Q: What does ML-r²SCAN+rVV10 give for Be4Hg2Te8TiV in P-1?
A: The formation energy is -0.4 eV/atom.

Task: estimate the ML-DFT (r2SCAN) result for Cr4Hf8NScSn3 in I-4m2.
Answer: shear modulus 66 GPa